Surrogate-model predictions

Within ML-predicted r²SCAN+rVV10, a Fdd2 Y3Ge5 (001)/R-3m Cs2O (10-14) junction (remark: this method failed a lab check: work of separation) is found to have a work of separation of 0.86 J/m2.
a P6/mmm YSi2 (11-20)/P4/mmm Ba2Nb5O9 (001) junction was studied in ML-predicted r²SCAN+rVV10, where its work of separation equals 1.22 J/m2.
a Pmmn Cu3Al (021)/Cmce CoGe2 (201) junction was studied in ML-predicted r²SCAN+rVV10, where its work of separation equals 2.46 J/m2.
a Pnma SrCaGe (001)/Fm-3m ZrO2 (111) junction was studied in ML-predicted r²SCAN+rVV10, where its work of separation equals 0.82 J/m2.
a P4/mmm NbRu (101)/P6/mmm ScB2 (11-20) junction was studied in ML-predicted r²SCAN+rVV10, where its work of separation equals 4.36 J/m2.
a P-3m1 TiSe2 (0001)/P63/mmc GaS (0001) junction was studied in ML-predicted r²SCAN+rVV10 (remark: this method failed a lab check: work of separation), where its work of separation equals 0.32 J/m2.
a Pnma Ir3Si4 (100)/I4/mmm BaO2 (001) junction was studied in ML-predicted r²SCAN+rVV10 (remark: this method failed a lab check: work of separation), where its work of separation equals 2.59 J/m2.
a C2/c Pd5B2 (100)/Fm-3m Pd (111) junction was studied in ML-predicted r²SCAN+rVV10, where its work of separation equals 3.74 J/m2.
Pm-3m MgAg(111) on P63/mmc Ti(0001) was studied in ML-predicted r²SCAN+rVV10, where its work of separation equals 2.9 J/m2.
Within ML-predicted r²SCAN+rVV10, a Cu3Au (111)/TiSi (001) stack (remark: this method has passed no lab check, and failed one on pairs that react) is found to have a work of separation of 2.83 J/m2.
Within ML-predicted r²SCAN+rVV10, an Au (001)/W5Si3 (101) stack (remark: this method has passed no lab check, and failed one on pairs that react) is found to have a work of separation of 3.05 J/m2.
a Pnma ZrGe (001)/P63/mcm Zr5Si3 (0001) junction was studied in ML-predicted r²SCAN+rVV10, where its work of separation equals 3.18 J/m2.
P63/mmc Be(0001) on P6/mmm ZrB2(10-11) was studied in ML-predicted r²SCAN+rVV10, where its work of separation equals 2.91 J/m2.
Within ML-predicted r²SCAN+rVV10, Pm-3m ZrRu(100) on P21/m ZrS3(001) (remark: this method failed a lab check: work of separation) is found to have a work of separation of 3.69 J/m2.
I4/mmm Y2BiO2(001) on Pm-3m TiRe(111) was studied in ML-predicted r²SCAN+rVV10, where its work of separation equals 2.88 J/m2.
a Pd (001)/Nb2O5 (100) stack was studied in ML-predicted r²SCAN+rVV10 (remark: this method failed a lab check: a work of adhesion's change between two substrates), where its work of separation equals 1.19 J/m2.
P6/mmm YGa2(0001) on C2/m Al2O3(100) was studied in ML-predicted r²SCAN+rVV10 (remark: this method failed a lab check: work of separation), where its work of separation equals 0.89 J/m2.
Within ML-predicted r²SCAN+rVV10, P63/mcm Hf5Ge3(10-10) on Pnma LaGaO3(100) (remark: this method failed a lab check: work of separation) is found to have a work of separation of 3.16 J/m2.
a P63/mmc VP (10-10)/P4/nmm BaHCl (101) junction was studied in ML-predicted r²SCAN+rVV10 (remark: this method failed a lab check: work of separation), where its work of separation equals 0.49 J/m2.
Within ML-predicted r²SCAN+rVV10, a Fm-3m Ac (111)/I-42d AgGaSe2 (101) junction (remark: this method failed a lab check: work of separation) is found to have a work of separation of 1.85 J/m2.
a Cmcm ZrGe2 (021)/F-43m GaAs (110) junction was studied in ML-predicted r²SCAN+rVV10 (remark: this method failed a lab check: work of separation), where its work of separation equals 1.24 J/m2.
P63/mmc WB2(0001) on Pnma TiSi(110) was studied in ML-predicted r²SCAN+rVV10, where its work of separation equals 4.28 J/m2.
Im-3m W(110) on P63/mmc La(0001) was studied in ML-predicted r²SCAN+rVV10, where its work of separation equals 3.19 J/m2.
Pm-3m BaMoO3(100) on Fm-3m ScS(100) was studied in ML-predicted r²SCAN+rVV10, where its work of separation equals 2.27 J/m2.
Within ML-predicted r²SCAN+rVV10, a P4/nmm Ta2Se (001)/Pm-3m FeCo (110) junction is found to have a work of separation of 1.31 J/m2.
Within ML-predicted r²SCAN+rVV10, Fd-3m ScNi2(110) on I4/mmm ZrH2(101) is found to have a work of separation of 2.94 J/m2.
Within ML-predicted r²SCAN+rVV10, a Pm-3m ScAl3 (110)/I-42d CuAlSe2 (101) junction (remark: this method failed a lab check: work of separation) is found to have a work of separation of 1.5 J/m2.
a Pnma Ca2Sn (001)/Pnma SnS (100) junction was studied in ML-predicted r²SCAN+rVV10, where its work of separation equals 0.84 J/m2.
Within ML-predicted r²SCAN+rVV10, an Ir (111)/Ti2N (111) stack (remark: this method has passed no lab check, and failed one on pairs that react) is found to have a work of separation of 4.51 J/m2.
Within ML-predicted r²SCAN+rVV10, W(110) on HfO2(101) (tetragonal zirconia structure) (remark: this method failed a lab check: a work of adhesion's change between two substrates) is found to have a work of separation of 1.8 J/m2.
Within ML-predicted r²SCAN+rVV10, a Ta (110)/SrSnO3 (001) stack (remark: this method failed a lab check: a work of adhesion's change between two substrates) is found to have a work of separation of 4.07 J/m2.
Within ML-predicted r²SCAN+rVV10, a Pmmn Cu3Al (100)/Pm-3m NdZn (100) junction is found to have a work of separation of 2.46 J/m2.